{"formula": "LaAlO3/Sr0.5Ca0.5Zr0.75Ti0.25O3, (001) orientation, at the in-plane lattice constant of NdScO3", "xc": "an ML model of a dielectric-dependent hybrid + SOC", "remark": "this method failed a lab check", "electron barrier from the first layer into the second [eV]": -0.72}